Rough figures, taken from calculations and perturbed at random

When a nearest-neighbor pair of a Cu_i interstitial and an Y_Hf substitution in baddeleyite-type HfO2 is calculated with approximate HSE06, the location of ε(+1/0) above the valence band edge is 2.52 eV.